Q: What does ML-HSE give for a substitutional Cl impurity at the O site in AuVO4 (C2/c) (remark: further charges may be stable)?
A: The transition level above valence band (0/-1) is 3.0 eV.

Q: What does ML-r²SCAN+rVV10 with HSE06 band edges give for interstitial K in K2SiS4 (P-1) (remark: further charges may be stable)?
A: The transition level above valence band (0/-1) is 2.7 eV.

Q: What does ML-r²SCAN+rVV10 with HSE06 band edges give for a substitutional Ga impurity at the Zr site in HfZrSc2Si2O11 (Pmn21) (remark: further charges may be stable)?
A: The transition level above valence band (0/-1) is 1.3 eV.

Task: estimate the ML-r²SCAN with HSE06 band edges result for the W self-interstitial in Te2Rh2WO12 (Pbcn) (remark: further charges may be stable).
Answer: transition level above valence band (0/-1) 2.2 eV

Task: estimate the ML-HSE result for a B-on-N antisite defect in Sr2BN2F (Pnma) (remark: further charges may be stable).
Answer: transition level above valence band (0/-1) 2.3 eV

Task: estimate the ML-HSE result for a substitutional Li impurity at the Ca site in CaGeO3 (P-1) (remark: further charges may be stable).
Answer: transition level above valence band (0/-1) 1.2 eV

Task: estimate the ML-DD-RSH-CAM result for H in an interstitial position in Ba6TiO8 (Fm-3m) (remark: further charges may be stable).
Answer: transition level above valence band (0/-1) 4.3 eV

Q: What does ML-DD-RSH-CAM give for a vacant Cu site in Cu2HfTe2Se (C2/m) (remark: further charges may be stable)?
A: The transition level above valence band (0/-1) is 0.0 eV.

Task: estimate the ML-r²SCAN with HSE06 band edges result for a substitutional N impurity at the O site in Ba3Sb2O2(PO4)4 (P-1) (remark: further charges may be stable).
Answer: transition level above valence band (0/-1) 2.2 eV

Q: What does ML-r²SCAN+rVV10 with HSE06 band edges give for Sb on Se's site in HfSe3 (P21/m) (remark: further charges may be stable)?
A: The transition level above valence band (0/-1) is 0.7 eV.

Q: What does ML-HSE give for a substitutional H impurity at the O site in Ge(TeO3)2 (P21/c) (remark: further charges may be stable)?
A: The transition level above valence band (0/-1) is 4.0 eV.

Q: What does ML-r²SCAN+rVV10 with HSE06 band edges give for Co on Ga's site in Y9Ga5S21 (P63) (remark: further charges may be stable)?
A: The transition level above valence band (0/-1) is 0.9 eV.

Task: estimate the ML-r²SCAN with HSE06 band edges result for a substitutional Cd impurity at the Cu site in KCu3Te2 (C2/m) (remark: further charges may be stable).
Answer: transition level above valence band (0/-1) 0.9 eV

Q: What does ML-r²SCAN with HSE06 band edges give for a substitutional Fe impurity at the Zn site in ZnSe (P63mc) (remark: further charges may be stable)?
A: The transition level above valence band (0/-1) is 2.5 eV.

Q: What does ML-r²SCAN+rVV10 with HSE06 band edges give for N on Te's site in MgZnTe2 (P-4m2) (remark: further charges may be stable)?
A: The transition level above valence band (0/-1) is 0.2 eV.

Q: What does ML-DD-RSH-CAM give for N on Te's site in Ag2In2Te3S (C2) (remark: further charges may be stable)?
A: The transition level above valence band (0/-1) is 0.1 eV.